At the ML-HSE06 level, a (010) slab of Mg2CaZn2Se5 (Imm2) (from the bulk band edges) shows an electron affinity of 3.44 eV. At the ML-r²SCAN level, a (11-20) slab of Ag2BiGaO4 (P-3m1) (from the bulk band edges) shows an electron affinity of 3.93 eV. According to ML-r2SCAN+U+rVV10, the (111) surface of Sr3Fe2O5Cl2 (I4/mmm) (from the bulk band edges) has an electron affinity of 2.28 eV. According to ML-r2SCAN+rVV10, a (11-2) slab of Ba3SrCa2Te6 (C2/m) (from the bulk band edges) has an electron affinity of 2.73 eV. According to ML-r²SCAN, the (021) surface of GaS (Pmmn) (from the bulk band edges) has an electron affinity of 3.92 eV. At the ML-r2SCAN+U level, a (010) slab of CaFeGe2S6 (C2/c) (from the bulk band edges) shows an electron affinity of 4.26 eV. At the ML-HSE06 level, the (001) surface of YSe2 (C2/m) (from the bulk band edges) shows an electron affinity of 3.92 eV. According to ML-r²SCAN, a (10-10) slab of La3MnInS7 (P63) (from the bulk band edges) has an electron affinity of 3.35 eV. According to ML-r2SCAN+rVV10, a (101) slab of Rb2SBr6 (P4/mnc) (from the bulk band edges) has an electron affinity of 4.64 eV. At the ML-HSE06 level, a (001) slab of alpha-sodium aluminum fluoride (from the bulk band edges) shows an electron affinity of -0.65 eV. According to ML-HSE06, a (11-20) slab of HgIn4P4S (R3m) (from the bulk band edges) has an electron affinity of 4.50 eV. According to ML-r2SCAN+U+rVV10, a (001) slab of CaSb2Cl12 (P-1) (from the bulk band edges) has an electron affinity of 5.84 eV.